- Pb (001)/WSi₂ (101) (molybdenum disilicide structure) stack: ML-r²SCAN+rVV10 (remark: this method failed a lab check) equilibrium contact angle 0 degrees
- Ga (010)/Li₂O (111) (antifluorite structure) stack: ML-r²SCAN+rVV10 (remark: this method failed a lab check) equilibrium contact angle 134 degrees
- Cu(001) on SrMoO4(112) (scheelite structure): ML-r²SCAN+rVV10 (remark: this method failed a lab check) equilibrium contact angle 128 degrees
- Cu(001) on VN(001) (rock salt structure): ML-r²SCAN+rVV10 (remark: this method failed a lab check) equilibrium contact angle 94 degrees